CaNi2P4 (space group I4/mmm) by ML-r2SCAN -> transverse sound speed 3.47 km/s
LaZn5Co7 (space group Imm2) by ML-r2SCAN -> transverse sound speed 2.48 km/s
Ac2AgS (space group Cmcm) by ML-r2SCAN -> transverse sound speed 1.66 km/s
Bi3Hf4Ti (space group P63/mmc) by ML-r2SCAN -> transverse sound speed 1.87 km/s
C7H9CuSeO7P2 (space group P-1) by ML-r²SCAN+rVV10 -> transverse sound speed 2.17 km/s
Al3In2LiS8 (space group R3m) by ML-r²SCAN+rVV10 -> transverse sound speed 3.05 km/s
Co2FeMg (space group Fm-3m) by ML-r2SCAN -> transverse sound speed 3.40 km/s
HfPd6TaTe5 (space group P-3) by ML-r²SCAN+rVV10 -> transverse sound speed 1.63 km/s